Approximate values: calculated results with some random noise added.

Checked the approximate hybrid DFT (HSE06) (0/2+) CTL above the VBM for Sn on In's site next to interstitial H in CuAu-I ordered InGaAs2 (P-4m2, an ordered alloy) and got about 1.01 eV.
In the case of I-42d ZnSnAs2(100) on Fm-3m SnF3(100), the work of separation from approximate r2SCAN+rVV10 is 0.43 J m⁻².
Here the metastable (6+/7+) CTL above the VBM for the (H(i)–C(O)) defect complex in monoclinic HfO2 (remark: C_O–H_i(+7) may not be converged) is given by approximate DFT (r2SCAN) as about 0.47 eV.
Result for 1L-Mo0.25W0.75Te2/1L-SnS (remark: this method failed a lab check: barrier for holes), approximate r2SCAN+rVV10 with HSE06 band edges level, valence band offset (SnS relative to Mo0.25W0.75Te2): about -0.6 eV.
Property: average segregation energy per defect; system: a Σ9(114) grain boundary in W, second form, with Si for its roomy atom; approximate r2SCAN (VASP, on a learned potential's structure, coarse mesh) value: about -0.1 eV.
Entry for vacancy-mediated Pd diffusion on the Ta sublattice in rock salt TaC (remark: The lowest form has the vacancy as far from the guest as the definition allows, so they may repel, and be kept together only by the definition): approximate DFT (r2SCAN) ΔE_m for 3D migration = about 3.6 eV.
For the solute segregation energy ΔE_seg referenced to a bulk-like site in Si of In substituting for Ge or Si at the Si0.5Ge0.5/Si(111) heterointerface (1.95 x 10^14 cm^-2) (remark: the alloy is an ordered stand-in), approximate hybrid DFT (HSE06) yields -0.29 eV.
This section concerns ML WSe2 supported on Ru(10-10), whose unrelaxed interfacial cleavage energy in approximate r2SCAN+rVV10 is 1.06 J m⁻².
In this work, the binding energy of the complex (E_F at midgap, > 0 is attractive) for the (Y(Ca)–La(Ca)) defect complex in calcium fluoride CaF2 (Fm-3m) at the approximate hybrid DFT (HSE06) level is about -0.62 eV.
